Q: What does ML-r²SCAN give for orthorhombic Nb4SiBi2O15 (Pnma, #62)?
A: The frequency of the highest polar LO mode is 1026 cm-1.

Q: What does ML-r2SCAN+rVV10 shifted to the HSE06 gap give for C6H18Cl4N2Pd (P-1)?
A: The static index of refraction (electronic only) is 1.77.